{"compound": "monoclinic Al4 As1 Bi1 O12 Sb2", "space_group": "C2/c", "system": "temperature: 300 K", "method": "ML-r2SCAN meta-GGA", "isotopically pure lattice thermal conductivity [W/(m K)]": 5.9}
{"compound": "GaAsP (P content 6.25%)/Al0.8125Ga0.1875As0.6875P0.3125 heterojunction (substrate: GaAs(001))", "method": "ML-HSE06 + spin-orbit coupling", "remark": "this method failed a lab check", "hole barrier from the first layer into the second [eV]": 0.56}
{"compound": "a-Te0.6Bi0.31Si0.06Hf0.03Ox", "method": "ML-r²SCAN with HSE06's shift", "remark": "a learned potential made the glass; this method failed a lab check", "predicted Tauc gap [eV]": 3.63}
{"compound": "Hg0.5Cd0.5Se/Zn0.375Cd0.1875Mg0.4375Se on InP(001)", "method": "ML-HSE06 + spin-orbit coupling", "remark": "this method failed a lab check", "electron barrier from the first layer into the second [eV]": 1.37}
{"compound": "triclinic C15H14BrGeO3", "space_group": "P-1", "method": "ML-HSE06 hybrid DFT", "predicted band gap [eV]": 3.45}
{"compound": "orthorhombic F48 Nb1 O16 P8 Sb7", "space_group": "Immm", "method": "ML-optB86b-vdW", "formation energy [eV per atom]": -2.45}
{"compound": "orthorhombic Al4 Ga3 Zn4", "space_group": "Amm2", "system": "(113) surface", "method": "ML-RPBE", "adsorption energy of CO by RPBE [eV]": -0.29}
{"compound": "orthorhombic Ca(OH)Br (calcium hydroxybromide)", "space_group": "Pnma", "system": "(101) surface", "method": "ML-r2SCAN meta-GGA", "surface energy [J/m²]": 0.33}
{"compound": "a-Si0.51La0.46Ta0.03Ox", "method": "ML-HSE06 hybrid DFT", "remark": "a learned potential made the glass", "predicted gap with tail states [eV]": 5.70}
{"compound": "amorphous As71Ta18Hf11 oxide", "method": "ML-r²SCAN+rVV10", "remark": "a learned potential made the glass", "density [g/cm³]": 5.24}
{"compound": "C12H11N3O5", "space_group": "P21", "method": "ML-r²SCAN+rVV10", "formation energy [eV per atom]": -0.18}
{"compound": "AlF3(10-14)/Y2O3(110)", "method": "ML-r²SCAN+rVV10 with HSE06 band edges", "valence offset (film less substrate) [eV]": -3.67}